Machine-learning estimates, not calculations

compound  method  remark  work of separation [J/m²]
tetragonal TiAl (001) covered by bct In (101)  ML-estimated r²SCAN+rVV10  -  3.01
cubic ZrC (100) covered by cubic LaPd₃ (100)  ML-estimated r²SCAN+rVV10  -  2.85
cubic KCl (100) covered by orthorhombic IrGe (001)  ML-estimated r²SCAN+rVV10  this method failed a lab check: work of separation  0.37
W-terminated tungsten carbide-structured WC (0001)/Ce (001) interface  ML-estimated r²SCAN+rVV10  this method has passed no lab check, and failed one on pairs that react  3.45
orthorhombic perovskite NdRhO₃ (100) covered by cubic ScS (100)  ML-estimated r²SCAN+rVV10  this method failed a lab check: work of separation  2.72
orthorhombic CaBr₂ (010) covered by orthorhombic SnS (100)  ML-estimated r²SCAN+rVV10  -  0.21
baryte-structured BaSO₄ (100)/Nb (110) interface  ML-estimated r²SCAN+rVV10  this method failed a lab check: a work of adhesion's change between two substrates  0.86
orthorhombic V₆Si₅ (010) covered by CsCl-type PrMg (100)  ML-estimated r²SCAN+rVV10  -  2.96
rhombohedral Pt₃Te₄ (0001) covered by trigonal Ti₆O (0001)  ML-estimated r²SCAN+rVV10  -  2.53
Pm-3m TiRe(100) on Cmcm Zr3AlN(001)  ML-estimated r²SCAN+rVV10  -  5.36
P63/mcm Ti5Si3(0001) on P-3m1 CaI2(0001)  ML-estimated r²SCAN+rVV10  this method failed a lab check: work of separation  0.53
cubic Fe (110) covered by B2 SmRh (111)  ML-estimated r²SCAN+rVV10  -  3.4
Sb(0001) on TaC(110) (rock salt structure)  ML-estimated r²SCAN+rVV10  this method has passed no lab check, and failed one on pairs that react  1.49
orthorhombic YGe (111) covered by monoclinic Ir₄Si₅ (001)  ML-estimated r²SCAN+rVV10  -  2.45
Pm-3m LiTl(110) on R-3m PtCoO2(01-12)  ML-estimated r²SCAN+rVV10  -  2.27
monoclinic ScAl₃N₄ (010) [wurtzite (11-20)] covered by hexagonal perovskite Ba₅Nb₄O₁₅ (0001)  ML-estimated r²SCAN+rVV10  -  1.04
La(001) on Pd-ended PdCoO2(0001) (delafossite structure)  ML-estimated r²SCAN+rVV10  this method has passed no lab check, and failed one on pairs that react  4.42
hexagonal GaN (112̄0) covered by monoclinic ScAl₃N₄ (010) [wurtzite (11-20)]  ML-estimated r²SCAN+rVV10  -  4.29
Im-3m Mo(110) on F-43m CdTe(100)  ML-estimated r²SCAN+rVV10  this method failed a lab check: work of separation  1.92
full-Heusler Co₂MnGe (111) covered by orthorhombic NiGe (001)  ML-estimated r²SCAN+rVV10  -  3.74
Immm CsO(010) on P21/m ZrS3(001)  ML-estimated r²SCAN+rVV10  -  0.43
orthorhombic Bi₂TeO₅ (100) covered by orthorhombic Bi₂GeO₅ (110)  ML-estimated r²SCAN+rVV10  -  0.39
cubic SiGe (110) covered by hexagonal WC (101̄0)  ML-estimated r²SCAN+rVV10  this method failed a lab check: work of separation  2.89
R-3m RbHoS2(0001) on P63/mmc LaSeF(10-12)  ML-estimated r²SCAN+rVV10  -  0.47